The following values are all machine-learning estimates of the named functional's results, rather than calculations or measurements. Some random noise has been added.

The surrogate HSE06 functional places the defect-defect binding energy for the centre in Si resulting from the capture of an interstitial Ta atom by a monovacancy (remark: all defects neutral) at 2.7 eV.
Our surrogate r2SCAN estimate of the minimum segregation energy (interface minus semiconductor interior, at the most favourable site) for the Sc_i defect at the plane of contact between amorphous Al2Mg2O5 and Si(001) (remark: an idealized interface; a learned potential made the glass) is -1.6 eV.
Turning to polar orthorhombic HfO2 with Al on the Hf sublattice sitting right next to a single Si atom replacing O, the surrogate HSE06 pair stabilization energy (energy saved by combining two neutral defects into a neutral complex) amounts to about 2.54 eV.
In the surrogate r2SCAN description of the Re2P/Si(001) interface with substitutional Be on the Si site (remark: an idealized interface), the solute segregation energy (energy with the dopant at its preferred interface site less that with it in the semiconductor) is about -2.0 eV.
For a system consisting of amorphous Ga0.9Al0.1O1.5 on Si(001) with an extra Na atom between lattice sites at the interface (remark: an idealized interface; a learned potential made the glass), the surrogate r2SCAN interfacial dopant segregation energy is -3.76 eV.
Evaluating the relaxed adhesion energy (work per area to split the interface, minimized over which surface keeps the impurity) for the Sn(100)/Nb-ended Nb2AlC(0001) (211 MAX structure) junction incorporating C at an areal density of 9.0 nm^-2 (remark: this method has passed no lab check, and failed one on pairs that react) with surrogate r2SCAN+rVV10 gives 2.0 J/m2.
According to surrogate r2SCAN, the dopant segregation energy (positive if the dopant prefers the semiconductor interior to every interface site) for an interface between V and SiGe(001) containing Sn on a host lattice site (remark: an idealized interface) equals -0.1 eV.
The separation energy per unit area (after relaxation, impurity kept on the side that minimizes the energy) obtained with surrogate r2SCAN+rVV10 for the CoAl(110)/WSi-ended W5Si3-type W5Si3(110) stack with 2.2 atoms/nm² of S between the layers (remark: this method has passed no lab check, and failed one on pairs that react) is 2.92 J/m².
At the surrogate r2SCAN level, the relaxed separation work for Al(111) on HfC(110) (rock salt structure) with an amount of Zr equivalent to 0.64 ML trapped beneath the film (remark: not checked against measurements) is about 3.4 J/m2.
